Machine-learning estimates for known or invented materials

Calculations on a neutral Se monovacancy in SrSe$_3$ (space group Aea2) (Se-rich limit) with ML-r2SCAN+rVV10 yield a ΔE$_f$ of 0.43 eV.